Estimated by a model fitted to DFT

With ML-predicted HSE06, we obtain for a complex of a Br atom occupying an O site and a missing O atom in monoclinic HfO2 [P21/c] an equilibrium binding energy at the conduction band's bottom of 0.95 eV.

Calculations on interstitial Re diffusion in Sc2O3 [Ia-3] (bixbyite, charge 0) with ML-predicted r2SCAN yield a migration barrier of 1.91 eV.